ML-r²SCAN gives Sc2Ag4Bi2Te7Se (#7) an ε(0) of 41.2.
ML-r2SCAN, quasi-harmonic to first order predicts that Ta3Ga3AgIr21 (Fm-3m) has a r2SCAN-calculated average linear thermal expansivity at T = 300 K of 7.3 ×10⁻⁶ K⁻¹.
ML-PBEsol with spin–orbit coupling predicts that Ir2AsO6 (#12) has a resistivity ρ at 300 K of 59 μΩ cm.
ML-HSE06 predicts that BaAgMgF6 (C2/m) has an estimated energy band gap of 2.76 eV.
ML-r2SCAN+U gives Ba3Co4Cu2O13 (#2) a CBM effective mass of 9.9 mₑ.
ML-r²SCAN gives Cd2SeTe (#194) a shear modulus of 16.7 GPa.
ML-r²SCAN predicts that Te3NpO4(OH)2 (#225) (remark: without LO-TO splitting) has a highest-frequency Γ mode without LO–TO splitting of 2907 cm⁻¹.
ML-r²SCAN predicts that BaSr2Te3O9 (#11) has a high-frequency dielectric constant ε_∞ (r2SCAN) of 3.45.